# Approximate values from a learned model for known or invented materials

SnCaF6 (Fm-3m), antimony dopant on a tin site (Sb_Sn) | ML-HSE06 (remark: further charges may be stable) | transition level above valence band (+1/0): 5.7 eV
BeGeN2 (I-42d), Ge vacancy | ML-HSE06 (remark: further charges may be stable) | transition level above valence band (+1/0): 1.9 eV
Te2Se (P63mc), nitrogen dopant on a selenium site (N_Se) | ML-HSE06 (remark: further charges may be stable) | transition level above valence band (+1/0): 0.2 eV
MgIn2SiP4 (I-42m), P on Mg's site | ML-r2SCAN+rVV10 with HSE06 band edges (remark: further charges may be stable) | transition level above valence band (+1/0): 1.4 eV
SrSi7P10 (P1), oxygen dopant on a phosphorus site (O_P) | ML-r2SCAN with HSE06 band edges (remark: further charges may be stable) | transition level above valence band (+1/0): 1.3 eV
TiGa2MgO6 (P-3m1), magnesium vacancy (V_Mg) | ML-DD-RSH-CAM (remark: further charges may be stable) | transition level above valence band (+1/0): 1.9 eV
Zr2Tl3LiS6 (C2/m), nitrogen dopant on a sulfur site (N_S) | ML-DD-RSH-CAM (remark: further charges may be stable) | transition level above valence band (+1/0): 0.0 eV
Cs3ZnH5 (I4/mcm), Al on Zn's site | ML-HSE06 (remark: further charges may be stable) | transition level above valence band (+1/0): 3.2 eV
CuNbS3 (Pnma), interstitial Li | ML-r2SCAN with HSE06 band edges (remark: further charges may be stable) | transition level above valence band (+1/0): 0.9 eV
AgAsS (Pnma), As vacancy | ML-HSE06 (remark: further charges may be stable) | transition level above valence band (+1/0): 0.3 eV
SnCaTeO6 (P312), fluorine dopant on a tellurium site (F_Te) | ML-HSE06 (remark: further charges may be stable) | transition level above valence band (+1/0): 1.6 eV
RbKSe (Pnma), interstitial Rb | ML-r2SCAN+rVV10 with HSE06 band edges (remark: further charges may be stable) | transition level above valence band (+1/0): 3.0 eV
YSrF5 (C2/c), chlorine dopant on a fluorine site (Cl_F) | ML-HSE06 (remark: further charges may be stable) | transition level above valence band (+1/0): 1.9 eV
ordered In0.5Al0.5N (Pna21), interstitial copper (Cu_i) | ML-r2SCAN with HSE06 band edges (remark: further charges may be stable) | transition level above valence band (+1/0): 2.7 eV
Cu3Y3Sb4 (I-43d), scandium dopant on an yttrium site (Sc_Y) | ML-DD-RSH-CAM (remark: further charges may be stable) | transition level above valence band (+1/0): 0.0 eV
SrIn2O4 (Pnma), F on O's site | ML-r2SCAN with HSE06 band edges (remark: further charges may be stable) | transition level above valence band (+1/0): 3.5 eV